Machine-learning estimates, not calculations

Q: What does ML-predicted HSE06 give for a nearest-neighbor pair of O replacing a Si atom and a N_C substitution in 4H-SiC (remark: shallow levels aren't counted)?
A: The ε(0/-1) − E_V is 2.29 eV.

Task: estimate the ML-estimated HSE06 result for Ag on Si's site next to Se on N's site in beta-Si3N4.
Answer: binding energy of the complex formed via Ag_Si(0) + Se_N(+1) → Ag_Si–Se_N(+1) 1.22 eV

Task: estimate the surrogate HSE06 result for one Cr atom in an interstitial position adjacent to one Y atom in place of a host Hf atom in monoclinic HfO2 (space group P21/c) (remark: shallow levels aren't counted).
Answer: +1/0 thermodynamic level (from VBM) 3.04 eV

Task: estimate the ML-HSE06 result for the Ge_C-V_C complex in C (space group Fd-3m) (remark: shallow levels aren't counted).
Answer: ε(-1/-2) referenced to the valence band edge 3.04 eV

Q: What does ML-estimated HSE06 give for a Co_i interstitial beside substitutional sodium on the aluminum sublattice in 2H-AlN (remark: shallow levels aren't counted)?
A: The E(+2/+1) − E_VBM is 0.67 eV.

Q: What does estimated HSE06 give for Mg on Hf's site next to interstitial F in hafnon, HfSiO4?
A: The charge-conserving binding energy for Mg_Hf(-2) + F_i(-1) → Mg_Hf–F_i(-3) is -0.73 eV.

Q: What does estimated HSE06 give for the nearest-neighbour pair of one Mn atom in an interstitial position and Sb on the Si sublattice in silicon?
A: The stabilization energy of the pair in Sb_Si(+1) + Mn_i(0) → Sb_Si–Mn_i(+1) is 0.07 eV.

Task: estimate the ML-estimated HSE06 result for N at an interstitial site in the first coordination shell of C substituting for N in wurtzite GaN (space group P63mc) (remark: shallow levels aren't counted).
Answer: +4/+3 ionization level above the VBM 0.33 eV

Task: estimate the ML-HSE06 result for the nearest-neighbour pair of Na substituting for Ga and the B_Ga substitutional defect in zinc-blende GaAs (space group F-43m) (remark: shallow levels aren't counted).
Answer: transition level for 0/-1 relative to the VBM 0.13 eV

Task: estimate the ML-predicted HSE06 result for the nearest-neighbour pair of Zn on the Y sublattice and the Nb-on-Y substitution in bixbyite Y2O3 (remark: shallow levels aren't counted).
Answer: +1/0 charge-state transition energy above the VBM 3.84 eV

Task: estimate the ML-predicted r2SCAN result for Ga(i) carrying total charge +1 in tetragonal ZrO2.
Answer: migration barrier 1.58 eV

Task: estimate the ML-estimated HSE06 result for Ag on Si's site next to F on O's site in α-quartz SiO2.
Answer: binding energy (positive if they attract) (Fermi level at the conduction band's bottom) -0.35 eV

Q: What does estimated r2SCAN give for migration of interstitial Co in In2O3 (space group Ia-3) (bixbyite, charge +1)?
A: The energy barrier for diffusion (excluding formation) is 0.85 eV.

Q: What does ML-predicted HSE06 give for Zr on Al's site next to interstitial Ni in α-Al2O3 (remark: shallow levels aren't counted)?
A: The energy of the +2/+1 transition above the valence band top is 3.53 eV.

Task: estimate the surrogate r2SCAN result for Fe on the Ti site paired with a Ti vacancy in charge state 0 in TiO2 (space group P42/mnm) (rutile).
Answer: activation energy for migration 1.86 eV

Q: What does ML-estimated HSE06 give for a complex of a vacancy left by a missing Ge atom and Bi on the Ge sublattice at nearest-neighbour separation in germanium (remark: shallow levels aren't counted)?
A: The energy of the -1/-2 transition above the valence band top is 0.42 eV.

Q: What does surrogate r2SCAN give for the +2 state of S_O + V_O complex in ZrSiO4 (space group I41/amd) (zircon-type)?
A: The migration barrier is 2.36 eV.

Q: What does ML-HSE06 give for Ba on the Ga sublattice paired with a single Li interstitial at nearest-neighbour distance in monoclinic Ga2O3?
A: The binding energy (positive if they attract) (Ba_Ga(0) + Li_i(+1) → Ba_Ga–Li_i(+1)) is 0.42 eV.

Task: estimate the ML-HSE06 result for a nearest-neighbor pair of a vacant fluorine site and a Cl_F substitution in cubic CaF2 (remark: shallow levels aren't counted).
Answer: (+1/0) level measured from the valence band maximum 7.9 eV

Task: estimate the ML-estimated HSE06 result for a missing S atom beside Mg substituting for Mo in molybdenite (MoS2) (space group P63/mmc).
Answer: binding energy of the -1 complex 1.24 eV

Q: What does ML-estimated r2SCAN give for Ge on interstitial sites with charge +4 in LaAlO3 (rhombohedral)?
A: The long-range migration barrier is 1.86 eV.

Task: estimate the ML-predicted r2SCAN result for vacancy-mediated Cr diffusion in Cu (space group Fm-3m) (fcc, on Cu's site, paired with a vacancy of Cu).
Answer: long-range migration barrier 0.73 eV

Q: What does surrogate HSE06 give for F on O's site next to Sr on In's site in InGaZnO4 (space group P2/m) (an ordered alloy)?
A: The neutral-state association energy is 3.19 eV.

Q: What does ML-estimated HSE06 give for K on the Cd sublattice as a nearest neighbour of the As_Te substitutional defect in zinc-blende CdTe (space group F-43m) (remark: shallow levels aren't counted)?
A: The 0/-1 ionization level above the VBM is 0.67 eV.

Task: estimate the ML-estimated HSE06 result for the complex formed by the vanadium interstitial and a substitutional Be impurity at the B site in c-boron nitride.
Answer: binding energy of the complex (neutral defects, positive if bound) 5.89 eV

Task: estimate the ML-predicted r2SCAN result for interstitial Fe diffusion in ZnTe (space group F-43m) (zinc-blende, charge +1).
Answer: migration energy 0.39 eV

Task: estimate the estimated HSE06 result for the Y_Sn substitutional defect in the first coordination shell of substitutional Zn on the Sn site in litharge-type SnO.
Answer: neutral binding energy 0.6 eV

Task: estimate the ML-estimated HSE06 result for substitutional F on the O site directly beside N at an interstitial site in bixbyite Sc2O3.
Answer: pair binding energy for a Fermi level at the conduction band's bottom 1.41 eV

Task: estimate the surrogate HSE06 result for the 1NN complex of the Re-on-W substitution with a vacancy left by a missing S atom in 2H-WS2 (space group P63/mmc) (remark: shallow levels aren't counted).
Answer: energy of the +1/0 transition above the valence band top 0.22 eV

Q: What does ML-predicted HSE06 give for a complex of Hf substituting for Zn and Si substituting for Zn in zinc-blende ZnS (remark: shallow levels aren't counted)?
A: The location of ε(+1/0) above the valence band edge is 2.62 eV.

Task: estimate the ML-predicted HSE06 result for Ge at a site normally held by Al in the first coordination shell of one P atom in place of a host As atom in zinc-blende AlAs (space group F-43m).
Answer: complex binding energy, Ge_Al(+1) + P_As(0) → Ge_Al–P_As(+1) 0.04 eV

Q: What does surrogate r2SCAN give for interstitial gold diffusion in YF3 (space group Pnma) (orthorhombic, charge +1)?
A: The migration barrier is 1.27 eV.